About these data: all values are estimated by a machine-learned model of the named method and are neither calculated nor measured. Some random noise has been added.

Question: For Te at a site normally held by Si at the junction of amorphous SiO2 and Si(001) (remark: an idealized interface; a learned potential made the glass), what is the segregation energy (final minus initial energy as the dopant leaves the semiconductor interior for the best interface site) in surrogate r2SCAN? Answer: -1.2 eV.
In the surrogate r2SCAN description of a substitutional Ga atom at the interface between ScGe (CrB type) and SiGe(001) (remark: an idealized interface), the segregation energy per dopant atom is about -0.51 eV.
What does surrogate r2SCAN give for the bulk-to-interface segregation energy of In at a site normally held by Si at the interface of SiGe(001) with an overlayer of amorphous ScTaO4 (remark: an idealized interface; a learned potential made the glass)? -0.5 eV.
With the surrogate r2SCAN functional, the best-site segregation energy (interface minus semiconductor interior) for C on a host lattice site at the interface that Ge(001) forms with Ni3Ge (remark: an idealized interface) works out to about -1.8 eV.
Surrogate r2SCAN solute segregation energy (energy with the dopant at its preferred interface site less that with it in the semiconductor) for the Be_Si substitutional defect located at the Si(110)/YC2 boundary (remark: an idealized interface): -2.0 eV.
In the case of Mg substituting for Si at the buried interface of Yb3Ge5-covered Si(111) (remark: an idealized interface), the interface segregation energy (lowest-energy interface site minus semiconductor bulk site) from surrogate r2SCAN is -1.58 eV.
The surrogate r2SCAN data give the best-site segregation energy (interface minus semiconductor interior) for Ga substituting for Ge at the Ge(111) face beneath a layer of Cr (bcc) (remark: an idealized interface) as -0.3 eV.
Here the dopant segregation energy for a single Cr interstitial located at the Si(001)/Cu2As boundary (remark: an idealized interface) is given by surrogate r2SCAN as -1.22 eV.
Q: What is the surrogate r2SCAN interface segregation energy (referenced to the dopant inside the semiconductor, negative if the best interface site attracts it) for the Se-on-Si substitution at the boundary between Si(111) and a film of PdSn (remark: an idealized interface)? A: -1.7 eV.
The bulk-to-interface segregation energy that surrogate r2SCAN assigns to the YAu/Si(110) heterointerface hosting one Be atom in place of a host Si atom (remark: an idealized interface) is -1.5 eV.
Note that the surrogate r2SCAN interface segregation energy for the Ir2Si (Co2Si type)/SiGe(110) heterointerface hosting the Hf_i defect (remark: an idealized interface) is about -3.3 eV.
If surrogate r2SCAN is used for Hf5Si3 (Mn5Si3 type) on Ge(110) with an interstitial Sc atom at the interface (remark: an idealized interface), the resulting bulk-to-interface segregation energy is -2.6 eV.
The segregation energy (best interface site versus semiconductor bulk, negative values favour pile-up) that surrogate r2SCAN assigns to vanadium at an interstitial site at the interface of V5Si3 on SiGe(110) (remark: an idealized interface) is about -3.1 eV.
The value we adopt for the surrogate r2SCAN segregation energy (negative when the best interface site is more stable than a site inside the semiconductor) of Sb on a host lattice site at the Si(111) face beneath a layer of PdGa (remark: an idealized interface) is -1.1 eV.
In the case of substitutional Bi at the plane of contact between amorphous AlO1.29N0.14 and Si(001) (remark: an idealized interface; a learned potential made the glass), the dopant segregation energy from surrogate r2SCAN is -0.5 eV.
As for substitutional Sn on the Si site at the interface of LaGe on Si(001) (remark: an idealized interface), the interfacial segregation energy (energy at the preferred interface site, taking the semiconductor interior as zero) with surrogate r2SCAN comes out at -0.8 eV.
The surrogate r2SCAN data give the bulk-to-interface segregation energy for a single vanadium interstitial at the interface that SiGe(110) forms with CoSi2 (remark: an idealized interface) as -3.6 eV.
When S on a host lattice site in the interfacial region of CaGe (CrB type)/Si(110) (remark: an idealized interface) is treated with surrogate r2SCAN, the interface segregation energy (referenced to the dopant inside the semiconductor, negative if the best interface site attracts it) is -2.56 eV.
